Estimates, from a fitted model

# ML-estimated polycrystalline Young's modulus [GPa]; ML-estimated enthalpy of formation from the elements [eV/atom]
B₂ErN₂ 276 -1.27
cubic Nd₀.₂In₀.₈O₀.₉₄ (No. 225) 104 -2.03
CCrTa₂ 312 -0.37
Ca2SrWO6 161 -3.03
InV₁₁ 155 -0.03
Fe₂LiN₂ 155 -0.41
SnRu 177 -0.19
Ta₀.₂₁₁₂Ti₀.₅₄Nb₀.₀₀₈₈V₀.₂₄C 484 -0.82
O₄Ti₃ 245 -3.09
NiAs3 141 -0.19
B₄Fe₂Ni 332 -0.29
Ge₂Nd₂O₇ 148 -2.90
NNiTa₂ 315 -0.72
Fe₀.₉₆₉Pd₀.₀₅₁Mo₀.₈₇Co₀.₁₁P 298 -0.52
Sr2FeZn3O7 107 -2.20
CuN₄SiV₆ 328 -0.90
Tb2Zr2O7 (Fd-3m) 230 -3.84
Zr2Ti 95 -0.04
BiHo₂NbS₇ 71 -1.45
Ce₂Ho₂O₇ 204 -3.86
Se₃Y₂ 66 -2.14
Na₂O₈PtY₄ 156 -3.02
O₄SiTi 241 -3.20
Zr₀.₁Ti₀.₉N₀.₉₆ 451 -1.80
hexagonal Ti₀.₉₈In₀.₀₂ (No. 194) 118 -0.04
MnAlV2 201 -0.26
cubic Ni₀.₃₆Cu₀.₆₄ (No. 225) 159 0.00
CGaZr₂ 220 -0.86
Ti₀.₄Re₀.₆C 533 -0.42
Al₂CeMo₂O 191 -1.07
Pt₃Sc₃Sn 137 -1.14
CsS2 14.7 -0.86